All results below come from a machine-learned surrogate that estimates what the named method would give; none is a calculation or measurement. Some random noise has been added.

Entry for a single Sc interstitial at an interface site in the a-ZrO1.71N0.19/SiGe3(001) stack (remark: an idealized interface; a learned potential made the glass): ML-estimated r2SCAN interface segregation energy (referenced to the dopant inside the semiconductor, negative if the best interface site attracts it) = about -3.87 eV.
ML-estimated r2SCAN puts the segregation energy (energy change on moving the dopant from inside the semiconductor to its most stable interface site) for substitutional Sn at the boundary between SiGe(001) and a film of Y2In (remark: an idealized interface) at about 0.0 eV.
The value we adopt for the ML-estimated HSE06 association energy (positive = bound) for neutral defects of a substitutional Sr impurity at the Si site adjacent to a substitutional Fe impurity at the Ge site (Sr_Si–Fe_Ge) in zinc blende SiGe (F-43m, chemically ordered alloy) is 1.5 eV.
With exchange and correlation described by ML-estimated HSE06, the pair binding energy for neutral defects (> 0 is attractive) for the selenium-palladium pair (Se_O–Pd_Si) in sinoite (disilicon dinitride oxide) is 2.15 eV.
In this work, the Eb for neutral defects (> 0 is attractive) for a silicon vacancy defect next to niobium incorporated on the silicon sublattice in β-silicon nitride (P63/m) at the ML-estimated HSE06 level is 5.1 eV.
Next is the defect in diamond cubic Si (Fd-3m, no. 227) made by adding the Cr_i defect to a single Te3V defect, where ML-estimated HSE06 puts the capture energy (drop in energy on adding one neutral interstitial to the neutral cluster) at 1.1 eV.
Based on ML-estimated r2SCAN, the segregation energy per dopant atom for an interstitial Ta atom at the Si(111) face beneath a layer of PdCoO2 (remark: an idealized interface) is estimated at about -1.87 eV.
For a system consisting of a single Sc adatom in the first coordination shell of the Al-on-Mo substitution in single-layer MoS2, the ML-estimated HSE06 neutral complex binding energy is 2.6 eV.
For Cd on Si's site next to interstitial Al in diamond cubic Si (Fd-3m), the binding energy E$_b$ (neutral defects, isolated defects minus complex) at the ML-estimated HSE06 level of theory is 2.58 eV.
Note that the ML-estimated r2SCAN+rVV10 relaxed work of separation (impurity left on the energetically preferred surface) for Mo-terminated CuAl2-type Mo2B(001) covered first with 13.1 atoms of H per square nanometre and then with Sn(100) (remark: this method has passed no lab check, and failed one on pairs that react) is 1.0 J/m2.
